# Neural-network predictions for materials that may not exist (not calculations)

compound & space group & system & functional & remark & charge-state +1 formation energy (EF at the VB maximum) [eV] \\
\hline
Al2O3 & Pna2_1 & aluminum-site vanadium, in the growth that favours it most & ML-r²SCAN with HSE06 band edges & further charges may be stable & -2.48 \\
Ca(OH)I & Pnma & point defect H_i, in the growth that favours it most & ML-r²SCAN+rVV10 with HSE06 band edges & further charges may be stable & -0.88 \\